Learned estimates of DFT results for real and hypothetical materials:

formula, symmetry, case, theory, remark, result
SrAgP₃O₉, P2₁2₁2₁, "N atom occupying an O lattice site (N_O), in the growth that favours it most", ML-r2SCAN with HSE06 band edges, further charges may be stable, formation energy with Fermi level in mid gap 1.6 eV
ZnPdBr₆, R3̄, "vacant Pd site (Va_Pd), in the growth that favours it most", ML-r2SCAN with HSE06 band edges, further charges may be stable, formation energy with Fermi level in mid gap 2.7 eV
TlInP₂, P4̄m2, "vanadium atom occupying a Tl lattice site, in the growth that favours it most", ML-r2SCAN+rVV10 with HSE06 band edges, further charges may be stable, formation energy with Fermi level in mid gap 1.4 eV
HgMn₂Sn₃Te₆, Pmc2₁, H interstitial (Hᵢ), "an ML model of the study of a defect (r2SCAN, against HSE06's band edges)", further charges may be stable, "defect's formation energy in mid-gap, under the growth that favours it 1.4 eV"